# Properties predicted by machine learning

Within ML-DFT-r2SCAN, Mo and Ga on each other's sites in GaMo3 in P63/mmc (charge: 0) is found to have a formation energy of a close antisite pair of 1.89 eV.

Within ML-r²SCAN+rVV10, melt-quenched amorphous Y0.44Ba0.3Hf0.26O1.48 (remark: a learned potential made the glass) is found to have an elastic modulus of 80 GPa.